bilayer of InTe
functional: ML-r2SCAN+rVV10
remark: this method failed a lab check
work of separation W_sep: 0.229 J/m²

bilayer of AuRuTe4
functional: ML-r2SCAN+rVV10
remark: this method failed a lab check
work of separation W_sep: 0.628 J/m²